Within ML-r2SCAN+U, a (11-20) slab of Fe2CrVO6 in R3, no. 146 (from the bulk band edges) is found to have an ionization potential of 5.6 eV.
A (010) slab of Ba3Sc(CO3)F7 in Cmcm, no. 63 (from the bulk band edges) was studied in ML-r²SCAN, where its ionization potential equals 6.9 eV.
Within ML-HSE, a (001) slab of Ba2HfO4 in I4/mmm, no. 139 (from the bulk band edges) is found to have an ionization potential of 4.5 eV.
Within ML-HSE, a (100) slab of Sr2ScSbO6 in Fm-3m, no. 225 (from the bulk band edges) is found to have an ionization potential of 6.0 eV.
A (110) slab of BiSbO4 in I4_1/a, no. 88 (from the bulk band edges) was studied in ML-HSE, where its ionization potential equals 7.6 eV.
Within ML-r²SCAN, a (010) slab of IrP2 in P2_1/c, no. 14 (from the bulk band edges) is found to have an ionization potential of 5.9 eV.
Within ML-r2SCAN+rVV10, the (010) surface of TlGeAsTe3 in P21/m (from the bulk band edges) is found to have an ionization potential of 4.5 eV.
A (0001) slab of BaTiV2O8 in P-3m1, no. 164 (from the bulk band edges) was studied in ML-HSE, where its ionization potential equals 6.4 eV.
Within ML-HSE, the (100) surface of Sn4Te3S in Cmcm (from the bulk band edges) is found to have an ionization potential of 4.3 eV.
The (111) surface of B2SO6 in P21212 (from the bulk band edges) was studied in ML-HSE, where its ionization potential equals 10.2 eV.
Within ML-HSE, a (001) slab of Sr2PO3N in Pnma, no. 62 (from the bulk band edges) is found to have an ionization potential of 3.8 eV.
Within ML-HSE, a (11-1) slab of NdAgW2O8 in C2/m, no. 12 (from the bulk band edges) (remark: 4f levels left out) is found to have an ionization potential of 7.9 eV.
The (10-1) surface of Ag2FeSbO6 in P21/c (from the bulk band edges) was studied in ML-r2SCAN+U, where its ionization potential equals 6.4 eV.
A (011) slab of CsPbBi in C222_1, no. 20 (from the bulk band edges) was studied in ML-HSE, where its ionization potential equals 3.3 eV.
Within ML-r²SCAN, a (111) slab of C16H12K2O6 in P2_1/c, no. 14 (from the bulk band edges) is found to have an ionization potential of 5.7 eV.
A (10-1) slab of CuMg4O5 in P1, no. 1 (from the bulk band edges) was studied in ML-HSE, where its ionization potential equals 5.3 eV.
A (131) slab of Sr5CaS6 in C2/m, no. 12 (from the bulk band edges) was studied in ML-r2SCAN+rVV10, where its ionization potential equals 4.8 eV.
A (11-20) slab of CaLa2HfO6 in R-3m, no. 166 (from the bulk band edges) was studied in ML-HSE, where its ionization potential equals 6.0 eV.
Within ML-HSE, a (102) slab of TiGa4AlS8 in P-42m, no. 111 (from the bulk band edges) is found to have an ionization potential of 5.9 eV.
A (001) slab of wolframite-type MnWO4 (from the bulk band edges) was studied in ML-r2SCAN+U, where its ionization potential equals 6.6 eV.
Within ML-HSE, a (101) slab of AgZn2AlS4 in I-42m, no. 121 (from the bulk band edges) is found to have an ionization potential of 6.7 eV.
A (100) slab of DyP5 in P2_1/m, no. 11 (from the bulk band edges) was studied in ML-HSE (remark: 4f levels left out), where its ionization potential equals 5.0 eV.
A (001) slab of Ge5O2(AsO4)2 in P-1, no. 2 (from the bulk band edges) was studied in ML-HSE, where its ionization potential equals 6.2 eV.
Within ML-HSE, a (010) slab of LiH2PO4 in Pna2_1, no. 33 (from the bulk band edges) is found to have an ionization potential of 8.8 eV.